Estimates for ideal, clean interfaces

ML-predicted r2SCAN+rVV10 gives an orthorhombic In4Se3(010)/cubic CsBr(110) junction a work of interfacial separation of 0.2 J m⁻².
ML-predicted r2SCAN+rVV10 gives a bcc Li(110)/cubic Nb3Al2C(100) junction a work of interfacial separation of 2.27 J m⁻².
ML-predicted r2SCAN+rVV10 predicts that a body-centered tetragonal In(001)/cubic TiW(111) [bcc (111)] junction has a work of interfacial separation of 2.77 J m⁻².
ML-predicted r2SCAN+rVV10 predicts that a cubic SrHg(110)/tetragonal MgF2(100) junction (remark: this method failed a lab check: work of separation) has a work of interfacial separation of 0.52 J m⁻².
ML-predicted r2SCAN+rVV10 predicts that a rhombohedral ScBO3(10-11)/rhombohedral ZnSnF6(01-12) junction has a work of interfacial separation of 0.73 J m⁻².
ML-predicted r2SCAN+rVV10 predicts that Al(001)/OsB2(210) (remark: this method has passed no lab check, and failed one on pairs that react) has a work of separation (WoS) of 2.74 J m⁻².
ML-predicted r2SCAN+rVV10 gives a tetragonal ScVO4(101)/cubic NaF(100) junction a work of interfacial separation of 0.75 J m⁻².
ML-predicted r2SCAN+rVV10 predicts that a cubic HfRu(100)/trirutile MgTa2O6(100) junction (remark: this method failed a lab check: work of separation) has a work of interfacial separation of 2.44 J m⁻².